Estimates, from a fitted model

For each compound: ML-estimated energy of formation [eV/atom]; ML-estimated melting temperature T_m [K]; ML-estimated Young's modulus [GPa]; ML-estimated shear modulus [GPa]
Cu2O6, -0.17 589 63 25.3
P3Au4, -0.03 910 69 24.6
hexagonal NbAl1.46Cu0.54 (P6_3/mmc, no. 194), -0.45 1799 262 106
AgBrTe3Tl2, -0.32 663 22.7 8.6
Ag8SiSe6 (F-43m), -0.23 1092 33.9 12.6
Cu13Gd, -0.07 1296 130 48.5
Sr3N2, -0.70 1527 69 27.1
TcSbI, -0.14 1239 82 33.1
RbCl2Br, -1.22 425 12.6 4.87
Y0.98La0.02I3, -1.61 1134 20.0 7.8
Pd4O3, -0.51 1369 107 40.1
rhombohedral AsHF6 (R-3, no. 148), -2.11 314 21.0 9.3
AlCs4I15Sn2, -1.03 657 12.6 4.89
Zr3MoSe8, -1.23 1570 56 22.9
Ba2Yb3Fe2F19, -3.69 1168 74 28.8
Tl2S3, -0.24 663 26.1 10.0
Pt6Al31, -0.46 1258 159 61
Mg0.6Cu0.4O, -2.16 1751 217 83
Rb3BeCl5, -2.15 797 19.5 7.7
DyTi3, -0.02 1656 98 37.5
RbGa2H7, -0.09 336 14.3 5.8
PO2, -2.17 613 43.7 18.0
orthorhombic F2C5O4 (Pca2_1, no. 29), -0.63 324 10.7 4.34
rhombohedral NiTiF6 (R-3, no. 148), -3.06 1006 68 32.2